Read every value below as a machine-learned estimate of what the stated method would give, not as a calculation or measurement. Some random noise has been added.

The ML-estimated r2SCAN functional places the best-site segregation energy for the Nb_i defect at an interface site in the PdGa$_5$/Si(001) stack (remark: an idealized interface) at about -2.17 eV.
Here the interface segregation energy (lowest-energy interface site minus semiconductor bulk site) for the cobalt interstitial at the interface of YS (relaxed from COD 1539528) on Si(111) (remark: an idealized interface) is given by ML-estimated r2SCAN as -1.1 eV.
[ML-estimated r2SCAN] The segregation energy (final minus initial energy as the dopant leaves the semiconductor interior for the best interface site) for the palladium interstitial where Lu$_3$Si$_5$ meets Ge(110) (remark: an idealized interface) is -2.1 eV.
Using ML-estimated r2SCAN, we find that the solute segregation energy (energy with the dopant at its preferred interface site less that with it in the semiconductor) for a-Sn$_{0.6}$Zn$_{0.4}$O$_{1.6}$ on Si(001) with the phosphorus-on-Si substitution at the interface (remark: an idealized interface; a learned potential made the glass) is about -1.3 eV.
If you need the dopant segregation energy (best interface site relative to the semiconductor interior, negative if the interface is preferred) for the Ti$_2$N (relaxed from COD 1100031)/Ge(111) heterointerface hosting gold at an interstitial site (remark: an idealized interface), ML-estimated r2SCAN gives about -1.7 eV.
The dopant segregation energy that ML-estimated r2SCAN assigns to tin on a host lattice site at the interface that Si(111) forms with V$_3$Ge (remark: an idealized interface) is -0.5 eV.
In the case of an interface between VSi$_2$ (CrSi2 type) and Ge(001) containing a single magnesium atom replacing Ge (remark: an idealized interface), the interfacial segregation energy (energy at the preferred interface site, taking the semiconductor interior as zero) from ML-estimated r2SCAN is -1.21 eV.
For the segregation energy for lithium at an interstitial site located at the Si(001)/Sn boundary (remark: an idealized interface), the ML-estimated r2SCAN value is -0.4 eV.
Here the energy of segregation (dopant at the optimal interface site minus dopant in the semiconductor) for the Mo$_3$Ge (A15)/Si(001) heterointerface hosting an interstitial scandium atom (remark: an idealized interface) is given by ML-estimated r2SCAN as -2.9 eV.
Estimated dopant segregation energy for the oxygen interstitial at the buried interface of a-Ta$_{0.9}$Nb$_{0.1}$O$_{2.5}$-covered Si(001) (remark: an idealized interface; a learned potential made the glass) (ML-estimated r2SCAN): -1.2 eV.
Within ML-estimated r2SCAN, the segregation energy (minimum dopant energy over interface sites minus its energy within the semiconductor) for phosphorus occupying one Si site located at the SiGe(001)/Mo$_2$C (ζ-Fe2N type) boundary (remark: an idealized interface) comes to -1.4 eV.
ML-estimated r2SCAN | substitutional magnesium on the Si site placed at the a-SiO$_{1.22}$N$_{0.52}$-on-Si(001) interface (remark: an idealized interface; a learned potential made the glass) | segregation energy (final minus initial energy as the dopant leaves the semiconductor interior for the best interface site) | about -1.01 eV
For interstitial titanium at the Si(001) face beneath a layer of Os (hcp) (remark: an idealized interface), ML-estimated r2SCAN gives the interface segregation energy (lowest-energy interface site minus semiconductor bulk site) as -2.3 eV.
Note that the ML-estimated r2SCAN segregation energy per atom (most stable interface position minus a position inside the semiconductor) for the Rh$_2$Sn (relaxed from COD 1522864)/Si(111) heterointerface hosting arsenic on the Si sublattice (remark: an idealized interface) is -0.85 eV.
